{"formula": "CeZr5N8", "sg": "Fmm2", "case": "neutral N vacancy, N-rich", "xc": "ML-DFT (r2SCAN)", "formation enthalpy [eV]": 1.3}
{"formula": "Cs2HgSnTe4", "sg": "I-42m", "case": "neutral Te vacancy, Te-rich", "xc": "ML-r2SCAN+rVV10", "formation enthalpy [eV]": 1.3}
{"formula": "NiZr₂₄O₄₇", "sg": "P1", "case": "neutral V_{O} center, μ_O at the O-rich limit", "xc": "ML-DFT (PBEsol)", "formation enthalpy [eV]": 4.2}
{"formula": "Zr₂AlSi", "sg": "Pmmn", "case": "neutral V_{Si} center, μ_Si at the Si-rich limit", "xc": "ML-DFT (r2SCAN)", "formation enthalpy [eV]": 3.3}
{"formula": "MgBAsO₅", "sg": "P2₁/c", "case": "neutral V_{O} center, μ_O at the O-rich limit", "xc": "ML-DFT (r2SCAN)", "formation enthalpy [eV]": 2.9}
{"formula": "Cu₃MoO₆", "sg": "Pa3̄", "case": "neutral V_{O} center, μ_O at the O-rich limit", "xc": "ML-DFT (r2SCAN)", "formation enthalpy [eV]": 2.4}
{"formula": "Ca9Zr3Bi9O35", "sg": "P3m1", "case": "neutral O vacancy, O-rich", "xc": "ML-DFT (r2SCAN)", "formation enthalpy [eV]": 0.5}
{"formula": "Ca₂YMg₂O₅", "sg": "P3̄1m", "case": "neutral V_{Ca} center, μ_Ca at the Ca-rich limit", "xc": "ML-DFT (r2SCAN)", "formation enthalpy [eV]": 1.1}
{"formula": "MnCoRhSb", "sg": "F4̄3m", "case": "neutral V_{Co} center, μ_Co at the Co-rich limit", "xc": "ML-DFT (r2SCAN)", "formation enthalpy [eV]": 0.0}
{"formula": "K₂ZnTe₂", "sg": "Ibam", "case": "neutral V_{Te} center, μ_Te at the Te-rich limit", "xc": "ML-r2SCAN+rVV10", "formation enthalpy [eV]": 3.1}
{"formula": "C16H12Ag2Ga8", "sg": "P-1", "case": "neutral Ga vacancy, Ga-rich", "xc": "ML-r2SCAN+rVV10", "formation enthalpy [eV]": 1.9}
{"formula": "CuBaCr4Se8", "sg": "F-43m", "case": "neutral Ba vacancy, Ba-rich", "xc": "ML-DFT (r2SCAN)", "formation enthalpy [eV]": 5.6}
{"formula": "H₄CaEu₂O₆S₂", "sg": "P4̄m2", "case": "neutral V_{O} center, μ_O at the O-rich limit", "xc": "ML-DFT (r2SCAN)", "formation enthalpy [eV]": 2.3}
{"formula": "Ca2Bi2O5", "sg": "Pnma", "case": "neutral O vacancy, O-rich", "xc": "ML-r2SCAN+rVV10", "formation enthalpy [eV]": 3.3}
{"formula": "Sn₂CAs", "sg": "P6₃/mmc", "case": "neutral V_{Sn} center, μ_Sn at the Sn-rich limit", "xc": "ML-DFT (r2SCAN)", "formation enthalpy [eV]": 1.0}
{"formula": "Hf₂MoAl₃", "sg": "P2₁/m", "case": "neutral V_{Mo} center, μ_Mo at the Mo-rich limit", "xc": "ML-r2SCAN+rVV10", "formation enthalpy [eV]": 2.1}
{"formula": "ScAlFeNiBIr₂", "sg": "Cmmm", "case": "neutral V_{Ir} center, μ_Ir at the Ir-rich limit", "xc": "ML-DFT (r2SCAN)", "formation enthalpy [eV]": 2.3}
{"formula": "MnAg₃Ge₂S₆", "sg": "Cmc2₁", "case": "neutral V_{Ag} center, μ_Ag at the Ag-rich limit", "xc": "ML-DFT (r2SCAN)", "formation enthalpy [eV]": 0.7}
{"formula": "Zr₃W₂C₅", "sg": "R3̄m", "case": "neutral V_{W} center, μ_W at the W-rich limit", "xc": "ML-DFT (r2SCAN)", "formation enthalpy [eV]": 3.2}
{"formula": "Mn₆AlFe₃MoO₁₅", "sg": "Cc", "case": "neutral V_{Fe} center, μ_Fe at the Fe-rich limit", "xc": "ML-r2SCAN+U", "formation enthalpy [eV]": 2.9}
{"formula": "LiBe₂AlS₄", "sg": "Pc", "case": "neutral V_{Be} center, μ_Be at the Be-rich limit", "xc": "ML-DFT (r2SCAN)", "formation enthalpy [eV]": 5.2}
{"formula": "HgAl2O4", "sg": "Fd-3m", "case": "neutral O vacancy, O-rich", "xc": "ML-r2SCAN+rVV10", "formation enthalpy [eV]": 3.4}
{"formula": "LaIn₅(BO₃)₆", "sg": "P3̄", "case": "neutral V_{O} center, μ_O at the O-rich limit", "xc": "ML-DFT (r2SCAN)", "formation enthalpy [eV]": 5.6}
{"formula": "Al₂(TeO₃)₃", "sg": "P6₃/m", "case": "neutral V_{Te} center, μ_Te at the Te-rich limit", "xc": "ML-DFT (r2SCAN)", "formation enthalpy [eV]": 6.2}